Estimated by a model fitted to DFT

Pm-3m Ti3InN(100) on P63/mmc Zn(0001) | ML-estimated r2SCAN+rVV10 | work of separation 2.3 J/m2
P6_3/mcm Ta5N6(0001)/P6_3/mmc TaS2(0001) | ML-estimated r2SCAN+rVV10 | work of separation 2.8 J/m2
Im-3m K(100)/Pnma La2TiO5(001) | ML-estimated r2SCAN+rVV10 (remark: this method failed a lab check: work of separation) | work of separation 0.5 J/m2
Fm-3m ThSe(100)/Fm-3m CaO(100) | ML-estimated r2SCAN+rVV10 (remark: this method failed a lab check: work of separation) | work of separation 0.5 J/m2
Cmcm Pd3S(110)/F-43m DyNiSb(110) | ML-estimated r2SCAN+rVV10 (remark: this method failed a lab check: work of separation) | work of separation 2.9 J/m2
Pnma SrNbO3(010)/P6_3/mmc NiSb(10-11) | ML-estimated r2SCAN+rVV10 | work of separation 2.3 J/m2
P4_2/mnm IrO2(100)/P6/mmm HfB2(0001) | ML-estimated r2SCAN+rVV10 | work of separation 6.1 J/m2
Amm2 BaTiO3(100)/F-43m SiGe(110) | ML-estimated r2SCAN+rVV10 | work of separation 1.3 J/m2
Pnma Cr3C2(001)/Im-3m Ra(110) | ML-estimated r2SCAN+rVV10 | work of separation 1.6 J/m2
I4/mcm Ir3Si(101) on Fm-3m Au(100) | ML-estimated r2SCAN+rVV10 | work of separation 3 J/m2
Pm-3m ScRh3(110)/R-3m NaHoS2(10-14) | ML-estimated r2SCAN+rVV10 (remark: this method failed a lab check: work of separation) | work of separation 1.8 J/m2
I-4 Ni3P(101)/P-3m1 BaMg2Bi2(0001) | ML-estimated r2SCAN+rVV10 (remark: this method failed a lab check: work of separation) | work of separation 1.7 J/m2
Fm-3m Au(100)/P6_3/mmc YCuO2(10-10) | ML-estimated r2SCAN+rVV10 (remark: this method failed a lab check: work of separation) | work of separation 1.1 J/m2
Fm-3m Fe3Al(100)/P6_3/mmc Hf3Al3C5(0001) | ML-estimated r2SCAN+rVV10 | work of separation 3.3 J/m2
Cmcm NiB(010)/P2/c LuTaO4(010) | ML-estimated r2SCAN+rVV10 (remark: this method failed a lab check: work of separation) | work of separation 0.5 J/m2
Pnma NiGe(001)/P4_2/mnm MoO2(001) | ML-estimated r2SCAN+rVV10 | work of separation 1.4 J/m2
I4/m Ta4N5(001)/Pm-3n V3Sn(100) | ML-estimated r2SCAN+rVV10 | work of separation 3.3 J/m2
Fm-3m LaMg3(100)/Fm-3m BaS(100) | ML-estimated r2SCAN+rVV10 (remark: this method failed a lab check: work of separation) | work of separation 0.6 J/m2
I4/mcm Ta2Ni(110)/F-43m GaSb(110) | ML-estimated r2SCAN+rVV10 (remark: this method failed a lab check: work of separation) | work of separation 2.9 J/m2
Fd-3m YNi2(111)/I4/mmm MoSi2(101) | ML-estimated r2SCAN+rVV10 | work of separation 3.7 J/m2
Os(0001) in contact with O-ended delafossite-type PtCoO2(0001) | ML-estimated r2SCAN+rVV10 (remark: this method has passed no lab check, and failed one on pairs that react) | work of separation 3.3 J/m2
P4/nmm InBi(001)/Im-3m W(110) | ML-estimated r2SCAN+rVV10 | work of separation 2.3 J/m2
Cmcm CrB(111)/Fm-3m Ag(111) | ML-estimated r2SCAN+rVV10 | work of separation 2.5 J/m2
Al(001) on MgWO4(−111) (wolframite structure) | ML-estimated r2SCAN+rVV10 (remark: this method failed a lab check: a work of adhesion's change between two substrates) | work of separation 1.3 J/m2